Estimated by a model fitted to DFT

With ML-HSE06, we obtain for the S-O pair (S(O)–O(i)) in bixbyite In2O3 in Ia-3, #206 (remark: shallow levels aren't counted) a (5+/2+) transition level above the valence band of 0.91 eV. Calculations on the Mn-Zr pair (Mn(In)–Zr(In)) in zinc blende InP in F-43m, #216 with estimated HSE06 (remark: shallow levels aren't counted) yield a (1+/0) donor level above the valence band of 0.25 eV. With surrogate HSE06, we obtain for Ba on Ti's site next to interstitial C in rutile TiO2 in P42/mnm (remark: shallow levels aren't counted) a (2+/0) transition level above the valence band of 2.32 eV. With estimated HSE06, we obtain for the Cu-Zn pair (Cu(Ga)–Zn(Ga)) in wurtzite GaN in P6_3mc, #186 (remark: shallow levels aren't counted) a (1−/2−) double acceptor level above the valence band of 1.15 eV. Calculations on the As-Hf pair (As(N)–Hf(Al)) in wurtzite AlN in P6_3mc, #186 with ML-estimated HSE06 (remark: shallow levels aren't counted) yield a (3+/2+) triple donor level above the valence band of 0.28 eV. Calculations on Nb on Al's site next to Zn on Al's site in theta-Al2O3 in C2/m with estimated HSE06 (remark: shallow levels aren't counted) yield a (2+/1+) double donor level above the valence band of 0.01 eV. Calculations on the Li-H pair (Li(Hf)–H(i)) in monoclinic HfO2 in P2_1/c, #14 with surrogate HSE06 (remark: shallow levels aren't counted) yield a (1+/0) donor level above the valence band of 0.77 eV. Calculations on the C-C pair (C(Si)–C(i)) in beta-Si3N4 with ML-predicted HSE06 (remark: shallow levels aren't counted) yield a (1+/0) donor level above the valence band of 1.99 eV. Calculations on La on Zr's site next to Sn on Zr's site in monoclinic ZrO2 in P21/c with surrogate HSE06 (remark: shallow levels aren't counted) yield a (0/1−) acceptor level above the valence band of 0.93 eV. Calculations on Sb on C's site next to interstitial H in C in Fd-3m with estimated HSE06 (remark: shallow levels aren't counted) yield a (2+/1+) double donor level above the valence band of 1.13 eV. Calculations on the Cl-Mn pair (Cl(C)–Mn(i)) in 4H-SiC with ML-HSE06 (remark: shallow levels aren't counted) yield a (2+/1+) double donor level above the valence band of 2.14 eV. With estimated HSE06, we obtain for As on Zn's site next to Mo on Zn's site in wurtzite ZnO in P63mc (remark: shallow levels aren't counted) a (3+/2+) triple donor level above the valence band of 1.31 eV. With ML-predicted HSE06, we obtain for the C-Co pair (C(Zr)–Co(i)) in HfZrO4 in Pc, #7 (ordered alloy) (remark: shallow levels aren't counted) a (3−/4−) transition level above the valence band of 5 eV. Calculations on I on As's site next to Re on Al's site in zinc-blende AlAs in F-43m with ML-predicted HSE06 (remark: shallow levels aren't counted) yield a (3+/2+) triple donor level above the valence band of 0.05 eV. Calculations on the Mo-Ti pair (Mo(Ca)–Ti(Ca)) in cubic CaF2 with ML-predicted HSE06 (remark: shallow levels aren't counted) yield a (3+/2+) triple donor level above the valence band of 3.86 eV. With ML-predicted HSE06, we obtain for Ag on Mo's site next to Ta on Mo's site in 2H-MoS2 in P63/mmc (remark: shallow levels aren't counted) a (2−/3−) triple acceptor level above the valence band of 1.3 eV. With ML-HSE06, we obtain for the H-K pair (H(i)–K(i)) in quartz (SiO2) in P3_221, #154 (remark: shallow levels aren't counted) a (0/2−) transition level above the valence band of 7.69 eV. Calculations on interstitial Mn next to interstitial Si in Si2N2O in Cmc21 with ML-HSE06 (remark: shallow levels aren't counted) yield a (3+/2+) triple donor level above the valence band of 1.46 eV. Calculations on the F-Na pair (F(O)–Na(La)) in A-type La2O3 with ML-predicted HSE06 (remark: shallow levels aren't counted) yield a (1+/1−) transition level above the valence band of 1 eV. With estimated HSE06, we obtain for the Be-S pair (Be(B)–S(N)) in h-BN (remark: shallow levels aren't counted) a (1+/0) donor level above the valence band of 0.13 eV. With surrogate HSE06, we obtain for the Ni-Cu pair (Ni(Ge)–Cu(i)) in diamond-cubic Ge in Fd-3m, #227 (remark: shallow levels aren't counted) a (1+/1−) transition level above the valence band of 0.14 eV. Calculations on the P-Be pair (P(O)–Be(i)) in cubic Sc2O3 in Ia-3, #206 with estimated HSE06 (remark: shallow levels aren't counted) yield a (1+/1−) transition level above the valence band of 5.06 eV. With ML-estimated HSE06, we obtain for Al on Y's site next to interstitial Mn in cubic Y2O3 in Ia-3 (remark: shallow levels aren't counted) a (2+/1+) double donor level above the valence band of 2.76 eV. With ML-estimated HSE06, we obtain for the B-Ge pair (B(In)–Ge(In)) in InGaZnO4 in P2/m, #10 (ordered alloy) (remark: shallow levels aren't counted) a (2+/1+) double donor level above the valence band of 0.15 eV. Calculations on the P-Sr pair (P(As)–Sr(Ga)) in zinc blende GaAs with estimated HSE06 (remark: shallow levels aren't counted) yield a (1+/0) donor level above the valence band of 0.07 eV. With ML-predicted HSE06, we obtain for the vacancy-Cu pair (Va(Mg)–Cu(i)) in MgO in Fm-3m, #225 (remark: shallow levels aren't counted) a (2+/1+) double donor level above the valence band of 0.08 eV. With surrogate HSE06, we obtain for the Cu-H pair (Cu(W)–H(i)) in tungstenite (WS2) in P6_3/mmc, #194 (remark: shallow levels aren't counted) a (0/1−) acceptor level above the valence band of 0.25 eV. Calculations on the Na-Ni pair (Na(i)–Ni(i)) in sphalerite (ZnS) with estimated HSE06 (remark: shallow levels aren't counted) yield a (2+/1+) double donor level above the valence band of 0.97 eV. With ML-estimated HSE06, we obtain for the Mo-Cu pair (Mo(Ga)–Cu(i)) in β-Ga2O3 (remark: shallow levels aren't counted) a (4+/3+) transition level above the valence band of 1.34 eV. Calculations on Fe on Sn's site next to Ga on O's site in rutile SnO2 in P42/mnm with estimated HSE06 (remark: shallow levels aren't counted) yield a (1+/0) donor level above the valence band of 2.27 eV. Calculations on the F-Ni pair (F(i)–Ni(i)) in wurtzite BeO in P6_3mc, #186 with ML-HSE06 (remark: shallow levels aren't counted) yield a (2+/1+) double donor level above the valence band of 0.53 eV. With surrogate HSE06, we obtain for the Ga-O pair (Ga(Cu)–O(i)) in cuprite (Cu2O) (remark: shallow levels aren't counted) a (1+/0) donor level above the valence band of 0.59 eV.